Estimated by a model fitted to DFT

Within ML-r²SCAN+rVV10, Fd-3m LuIr2(110) on R-3m SrZrN2(10-14) (remark: this method failed a lab check: work of separation) is found to have an ideal work of separation (W_sep) of 2.7 J/m^2.

BaNiO3(10-10) [P63/mmc] covered by Mo(110) [Im-3m] was studied in ML-r²SCAN+rVV10 (remark: this method failed a lab check: work of separation), where its ideal work of separation (W_sep) equals 2.1 J/m^2.

Within ML-r²SCAN+rVV10, SnF4(001) [I4/mmm] covered by Fe(100) [Im-3m] (remark: this method failed a lab check: work of separation) is found to have an ideal work of separation (W_sep) of 0.5 J/m^2.

Cr5B3(001) [I4/mcm] covered by Co2MnSi(110) [Fm-3m] was studied in ML-r²SCAN+rVV10, where its ideal work of separation (W_sep) equals 5.2 J/m^2.

the Be(0001)–rock salt-type NbC(001) interface was studied in ML-r²SCAN+rVV10 (remark: this method has passed no lab check, and failed one on pairs that react), where its separation work equals 2.1 J/m^2.

Within ML-r²SCAN+rVV10, the Fe(110)–Ga-ended 211 MAX-type Ti2GaC(0001) interface (remark: this method has passed no lab check, and failed one on pairs that react) is found to have a separation work of 4 J/m^2.

Within ML-r²SCAN+rVV10, TaB2(0001) [P6/mmm] covered by LaRh2(110) [Fd-3m] is found to have an ideal work of separation (W_sep) of 4.6 J/m^2.

Pm-3m HoTl(100) on P6/mmm HfB2(11-20) was studied in ML-r²SCAN+rVV10, where its ideal work of separation (W_sep) equals 3.6 J/m^2.